Approximate values from a learned model for materials that may not exist

Task: estimate the ML-r2SCAN meta-GGA result for the LaZn–Ge(110) interface.
Answer: interfacial energy -1.49 J/m²

Q: What does ML-r2SCAN meta-GGA give for the Zr5Si3–3C-SiC(110) interface?
A: The interfacial energy is 2.10 J/m².

Q: What does ML-r2SCAN meta-GGA give for Mo2C on Ga2AsP(001)?
A: The interfacial energy is 1.58 J/m².

Q: What does ML-r2SCAN meta-GGA give for the TaCr2–ZnO(10-10) interface?
A: The interfacial energy is 0.30 J/m².

Q: What does ML-r2SCAN meta-GGA give for the Mg2Y–BAs(110) interface?
A: The interfacial energy is -0.91 J/m².

Task: estimate the ML-r2SCAN meta-GGA result for the Pd2Ge–O-terminated diamond(100) interface.
Answer: interfacial energy -0.64 J/m²

Task: estimate the ML-r2SCAN meta-GGA result for ScCo on BeTe(001).
Answer: interfacial energy 0.24 J/m²

Q: What does ML-r2SCAN meta-GGA give for LaSn3 on InAlAs2(001)?
A: The interfacial energy is -0.02 J/m².